Surrogate-model predictions

wurtzite AlN, nearest-neighbour pair of a single Sc atom replacing Al and the Cd_Al substitutional defect | estimated HSE06 | charge-conserving binding energy for Cd_Al(0) + Sc_Al(0) → Cd_Al–Sc_Al(0) 0.07 eV